Calculated results with some random noise added

approximate hybrid DFT (HSE06) run on hafnia [#29], Sr_Hf–Ti_Hf complex (remark: the host may rearrange around Sr_Hf–Ti_Hf(+1); the host may rearrange around Sr_Hf(+1)) finished: association energy (isolated defects minus complex) for Sr_Hf^• + Ti_Hf^× → (Sr_Hf–Ti_Hf)^• = 0.79 eV